Throughout this document, values are a machine-learned model's estimates of what the named functional would produce, not calculations or measurements. Some random noise has been added.

Q: What is the ML-HSE06 binding energy (positive if they attract) (between neutral defects) for a complex of bismuth replacing oxygen and scandium replacing lanthanum in A-La₂O₃? A: about 1.2 eV.
For an interstitial silver atom next to magnesium incorporated on the silicon sublattice in 4H-silicon carbide, the binding energy (positive means attraction) for neutral pair from neutral constituents at the ML-HSE06 level of theory is 4.5 eV.
Property: pairing energy (energy cost of separating the pair) for neutral pair from neutral constituents; system: Ba on Sr's site next to Sb on O's site in tetragonal SrTiO3 (I4/mcm); ML-HSE06 value: -0.05 eV.
[ML-HSE06] The binding energy of the complex for neutral defects (energy cost of separating the pair) for a phosphorus–selenium defect pair (P_Al–Se_O) in alpha-alumina (R-3c, rhombohedral) is 0.6 eV.
Next is Cu on W's site next to interstitial Ag in 2H-WSe2 (P63/mmc), where ML-HSE06 puts the binding energy of the complex (neutral defects, positive means attraction) at 1.97 eV.
With ML-HSE06, the binding energy of the complex for neutral pair from neutral constituents (energy cost of separating the pair) for a complex of substitutional yttrium on the zinc site and a vacancy on the oxygen sublattice in InGaZnO4 (indium gallium zinc oxide) (P2/m, no. 10, ordered alloy) is about -0.87 eV.
When the Be-Zn pair (Be_Cu–Zn_i) in Cu2O (Pn-3m) is treated with ML-HSE06, the E_bind (positive if bound) for neutral pair from neutral constituents is about 1.84 eV.
System: the sodium–arsenic complex (Na_Sr–As_O) in tetragonal strontium titanate; functional: ML-HSE06; binding energy (positive if they attract) (between neutral defects): 1.9 eV.
For the Zr-Se pair (Zr_i–Se_O) in monoclinic gallium oxide, we find the ML-HSE06 E_bind (isolated defects minus complex) for neutral pair from neutral constituents to be -1.2 eV.
If you need the pair binding energy (positive means attraction) for neutral defects for Cl on O's site next to interstitial Au in theta-Al2O3 (C2/m), ML-HSE06 gives 1.93 eV.
For a system consisting of the W-Pd pair (W_Ga–Pd_i) in 3C-GaP, the ML-HSE06 binding energy for neutral defects (positive = bound) is 1.0 eV.
The short answer is that the ML-HSE06 E_b (isolated defects minus complex) for neutral pair from neutral constituents for interstitial B next to interstitial Mo in zinc-blende ZnS (F-43m) is 4.1 eV.
Estimated binding energy (positive if they attract) (between neutral defects) for vanadium in an interstitial position next to a Si-for-N substitution in AlN (ML-HSE06): 6.1 eV.
For the E_bind (neutral pair from neutral constituents, positive if bound) of a pair made of silicon-site nickel and silicon-site scandium in sinoite (Si2N2O), ML-HSE06 yields about 0.9 eV.
With exchange and correlation described by ML-HSE06, the complex binding energy (energy cost of separating the pair) for neutral pair from neutral constituents for the complex formed by a vanadium-for-aluminum substitution and interstitial tantalum in zinc-blende aluminium arsenide is 2.1 eV.
The ML-HSE06 data give the pair binding energy for the sulfur adatom paired with the As_S substitutional defect at nearest-neighbour distance in WS2 monolayer (remark: all defects neutral) as 1.5 eV.
As for the complex formed by a Ta interstitial and an In atom occupying a Ti lattice site in rutile TiO2 (#136), the binding energy Eb for neutral defects (> 0 is attractive) with ML-HSE06 comes out at 3.6 eV.
The short answer is that the ML-HSE06 binding energy (positive if they attract) (between neutral defects) for the (Zr_i–Mo_i) defect complex in indium(III) phosphide is 0.83 eV.
